Estimated by a model fitted to DFT

{"compound": "cubic indium(III) oxide", "system": "niobium dopant on an indium site neighboring an arsenic dopant on an oxygen site", "method": "surrogate HSE", "E_bind ((As_O-Nb_In)^• from As_O′ + Nb_In^••, positive means attraction) [eV]": 1.33}
{"compound": "2H-molybdenum disulphide", "system": "vacancy on the molybdenum sublattice neighboring a magnesium dopant on a molybdenum site", "method": "ML-HSE", "E_bind ((Mg_Mo-V_Mo)′′′ from Mg_Mo′′ + V_Mo′, positive means attraction) [eV]": 0.74}
{"compound": "alpha-quartz silica", "space_group": "P3221, No. 154", "system": "interstitial beryllium atom neighboring a boron dopant on a silicon site", "method": "estimated HSE", "E_bind ((B_Si-Be_i)′ from B_Si′ + Be_i^×, positive means attraction) [eV]": 0.41}
{"compound": "zinc-blende gallium phosphide", "system": "chlorine dopant on a phosphorus site neighboring a beryllium dopant on a gallium site", "method": "estimated HSE", "E_bind ((Be_Ga-Cl_P)^• from Be_Ga′ + Cl_P^••, positive means attraction) [eV]": 1.2}
{"compound": "α-quartz germania", "space_group": "P3121, No. 152", "system": "magnesium dopant on a germanium site neighboring a boron dopant on a germanium site", "method": "ML-HSE", "E_bind ((B_Ge-Mg_Ge)′′′ from B_Ge′ + Mg_Ge′′, positive means attraction) [eV]": -1.24}
{"compound": "theta-aluminum oxide", "system": "interstitial chromium atom neighboring a calcium dopant on an aluminum site", "method": "ML-predicted HSE", "E_bind (EF at the VBM, positive means attraction) [eV]": 0.75}
{"compound": "IGZO (InGaZnO4)", "space_group": "P2/m, No. 10", "system": "interstitial hydrogen atom neighboring a magnesium dopant on an indium site, atomically ordered alloy", "method": "ML-HSE", "E_bind (EF at the CBM, positive means attraction) [eV]": 0.69}
{"compound": "CuAu-I ordered InGaAs2", "space_group": "P-4m2, No. 115", "system": "interstitial potassium atom neighboring an aluminum dopant on an indium site, atomically ordered alloy", "method": "ML-estimated HSE", "E_bind ((Al_In-K_i)^• from Al_In^× + K_i^•, positive means attraction) [eV]": -0.03}
{"compound": "wurtzite aluminum nitride", "space_group": "P63mc, No. 186", "system": "chlorine dopant on a nitrogen site neighboring a carbon dopant on an aluminum site", "method": "ML-HSE", "E_bind ((C_Al-Cl_N)^••• from C_Al^• + Cl_N^••, positive means attraction) [eV]": 0.18}
{"compound": "hexagonal lanthana", "system": "interstitial lithium atom neighboring an interstitial cobalt atom", "method": "ML-estimated HSE", "E_bind ((Co_i-Li_i)^• from Co_i^× + Li_i^•, positive means attraction) [eV]": 0.15}
{"compound": "rutile tin dioxide", "system": "titanium dopant on a tin site neighboring a nitrogen dopant on an oxygen site", "method": "surrogate HSE", "E_bind ((N_O-Ti_Sn)′ from N_O′ + Ti_Sn^×, positive means attraction) [eV]": -0.02}
{"compound": "HZO (HfZrO4)", "space_group": "Pc, No. 7", "system": "silicon dopant on a zirconium site neighboring a barium dopant on a hafnium site, atomically ordered alloy", "method": "surrogate HSE", "E_bind ((Ba_Hf-Si_Zr)^× from Ba_Hf^× + Si_Zr^×, positive means attraction) [eV]": 1.73}
{"compound": "silicon-I", "system": "interstitial iron atom neighboring a vacancy", "method": "estimated HSE", "E_bind ((V_Si-Fe_i)′′ from V_Si′′ + Fe_i^×, positive means attraction) [eV]": 1.92}
{"compound": "cubic calcium fluoride", "system": "interstitial vanadium atom neighboring a tin dopant on a calcium site", "method": "ML-predicted HSE", "E_bind (EF at midgap, positive means attraction) [eV]": -0.35}
{"compound": "zinc-blende indium phosphide", "space_group": "F-43m, No. 216", "system": "potassium dopant on an indium site neighboring a silver dopant on an indium site", "method": "surrogate HSE", "E_bind ((Ag_In-K_In)′′′ from Ag_In′ + K_In′′, positive means attraction) [eV]": -0.16}
{"compound": "tetragonal tin monoxide", "system": "interstitial hydrogen atom neighboring an interstitial copper atom", "method": "ML-HSE", "E_bind (neutral defects, positive means attraction) [eV]": -0.04}
{"compound": "zinc-blende boron nitride", "system": "rhenium dopant on a boron site neighboring a phosphorus dopant on a nitrogen site", "method": "ML-estimated HSE", "E_bind ((P_N-Re_B)^•• from P_N^× + Re_B^••, positive means attraction) [eV]": 0.29}
{"compound": "wurtzite beryllium oxide", "system": "sulfur dopant on an oxygen site neighboring an indium dopant on a beryllium site", "method": "surrogate HSE", "E_bind (neutral defects, positive means attraction) [eV]": 0.82}
{"compound": "2H-tungsten diselenide", "system": "scandium dopant on a tungsten site neighboring a lutetium dopant on a tungsten site", "method": "estimated HSE", "E_bind ((Lu_W-Sc_W)′′ from Lu_W′ + Sc_W′, positive means attraction) [eV]": -0.06}
{"compound": "monoclinic zirconium dioxide", "space_group": "P21/c, No. 14", "system": "silicon dopant on a zirconium site neighboring a germanium dopant on a zirconium site", "method": "ML-estimated HSE", "E_bind (neutral defects, positive means attraction) [eV]": 0.61}
{"compound": "Cu2O", "space_group": "Pn-3m", "system": "Al on Cu's site next to a vacancy of O", "method": "ML-HSE", "E_bind ((Al_Cu-V_O)^•• from Al_Cu^•• + V_O^×, positive means attraction) [eV]": -0.35}
{"compound": "wurtzite zinc oxide", "space_group": "P63mc, No. 186", "system": "indium dopant on a zinc site neighboring a hafnium dopant on a zinc site", "method": "surrogate HSE", "E_bind ((Hf_Zn-In_Zn)^••• from Hf_Zn^•• + In_Zn^•, positive means attraction) [eV]": -0.87}
{"compound": "β-Si3N4", "space_group": "P63/m", "system": "Nb on Si's site next to a vacancy of N", "method": "estimated HSE", "E_bind ((Nb_Si-V_N)^•• from Nb_Si^• + V_N^•, positive means attraction) [eV]": 0.49}
{"compound": "cubic yttria", "system": "phosphorus dopant on an yttrium site neighboring an indium dopant on an yttrium site", "method": "ML-estimated HSE", "E_bind ((In_Y-P_Y)^× from In_Y^× + P_Y^×, positive means attraction) [eV]": 0.36}
{"compound": "monoclinic hafnia", "space_group": "P21/c, No. 14", "system": "sodium dopant on a hafnium site neighboring an aluminum dopant on a hafnium site", "method": "surrogate HSE", "E_bind ((Al_Hf-Na_Hf)′ from Al_Hf′ + Na_Hf^×, positive means attraction) [eV]": 1.35}
{"compound": "β-gallium(III) oxide", "space_group": "C2/m, No. 12", "system": "interstitial lithium atom neighboring a tin dopant on a gallium site", "method": "ML-HSE", "E_bind (neutral defects, positive means attraction) [eV]": -0.27}
{"compound": "zinc-blende gallium antimonide", "space_group": "F-43m, No. 216", "system": "interstitial hydrogen atom neighboring a niobium dopant on a gallium site", "method": "ML-estimated HSE", "E_bind (neutral defects, positive means attraction) [eV]": 0.3}
{"compound": "ZB gallium arsenide", "system": "molybdenum dopant on a gallium site neighboring a carbon dopant on an arsenic site", "method": "surrogate HSE", "E_bind ((C_As-Mo_Ga)^• from C_As′ + Mo_Ga^••, positive means attraction) [eV]": 0.64}
{"compound": "zinc-blende SiGe", "system": "interstitial oxygen atom neighboring a tin dopant on a germanium site, atomically ordered alloy", "method": "ML-HSE", "E_bind (EF at the CBM, positive means attraction) [eV]": 0.02}
{"compound": "zinc-blende CdTe", "space_group": "F-43m", "system": "Cl on Te's site next to interstitial Cu", "method": "estimated HSE", "E_bind ((Cl_Te-Cu_i)^•• from Cl_Te^• + Cu_i^•, positive means attraction) [eV]": -0.19}
{"compound": "anatase TiO2", "space_group": "I41/amd", "system": "In on Ti's site next to Ta on Ti's site", "method": "ML-estimated HSE", "E_bind ((In_Ti-Ta_Ti)^• from In_Ti^× + Ta_Ti^•, positive means attraction) [eV]": 0.01}
{"compound": "zinc-blende ZnSe", "space_group": "F-43m", "system": "Ba on Zn's site next to K on Zn's site", "method": "ML-predicted HSE", "E_bind (neutral defects, positive means attraction) [eV]": 0.25}